These calculated values have been blurred a little, so none is exact.

The approximate HSE06 value of the metastable transition level below conduction band (+6/+5) for the Ta(Hf)–C(O) center in HfO2 (Pca2_1) (remark: the host may rearrange around C_O–Ta_Hf(+5)) is about 5.08 eV.
The metastable transition level below conduction band (0/-1) obtained with approximate HSE06 for the Mg(Zr)–Hf(Zr) center in baddeleyite (ZrO2) is about 3.90 eV.
Approximate HSE06 predicts the metastable transition level below conduction band (+1/0) for the N(O)–Ca(Al) center in alpha-Al2O3 to be 7.15 eV.
The predicted metastable transition level below conduction band (-1/-2) for the V(Ga)–Hf(Ga) center in β-Ga2O3 (C2/m) (remark: Hf_Ga–v_Ga can rearrange into a lower defect), using approximate HSE06, is about 2.86 eV.
The entry for the Si(i)–As(Si) center in c-Si records the approximate HSE06 metastable transition level below conduction band (+2/+1) as about 1.11 eV.
We consider the Si(Zr)–Ge(Zr) center in monoclinic ZrO2, for which the approximate HSE06 metastable transition level below conduction band (-1/-2) is about 2.71 eV.
Approximate HSE06 puts the metastable transition level below conduction band (0/-1) for the V(Te)–P(Te) center in cubic CdTe (remark: the host may rearrange around P_Te–v_Te(-1)) at 0.9 eV.
The approximate HSE06 functional places the metastable transition level below conduction band (+3/+2) for the O(i)–Si(Y) center in bixbyite Y2O3 (remark: the host may rearrange around Si_Y–O_i(+3)) at about 4.7 eV.
Q: What is the approximate HSE06 metastable transition level below conduction band (0/-1) for a C(B) center in BN (F-43m)? A: about 0.86 eV.
Property: metastable transition level below conduction band (+1/0); system: the V(O)–F(O) center in hafnon (HfSiO4); approximate HSE06 value: 1.3 eV.
Using approximate HSE06, we find that the metastable transition level below conduction band (+2/+1) for the Ti(Hf)–N(O) center in HfO2 (Pca2_1) is about 4.81 eV.
Note on the F(i)–B(C) center in 4H-SiC (P6_3mc): metastable transition level below conduction band (-1/-2) with approximate HSE06 is 2.13 eV.
Based on approximate HSE06, the metastable transition level below conduction band (-2/-3) for Sr on Hf's site next to a vacancy of O in HfZrO4 (Pc, an ordered alloy) is estimated at 0.35 eV.
For a system consisting of the O(i)–C(N) center in beta-Si3N4 (P6_3/m) (remark: the host may rearrange around C_N–O_i(-3)), the approximate HSE06 metastable transition level below conduction band (-2/-3) is 2.7 eV.
As for the V(Ge)–F(O) center in α-quartz GeO2 (P3_121) (remark: F_O–v_Ge can rearrange into a lower defect), the metastable transition level below conduction band (-1/-2) with approximate HSE06 comes out at about 1.4 eV.
In the approximate HSE06 description of the V(O)–Ca(Ga) center in beta-Ga2O3, the metastable transition level below conduction band (+1/0) is 0.06 eV.
The approximate HSE06 prediction for the metastable transition level below conduction band (+1/0) of the La(Zr)–Al(Si) center in zircon-type ZrSiO4 (remark: the host may rearrange around Al_Si–La_Zr(+1)) is about 5.32 eV.
For reference, the approximate HSE06 metastable transition level below conduction band (+1/0) for the V(Al)–Mg(Al) center in theta-Al2O3 (remark: the host may rearrange around Mg_Al–v_Al(+1); Mg_Al–v_Al can rearrange into a lower defect) is 4.93 eV.
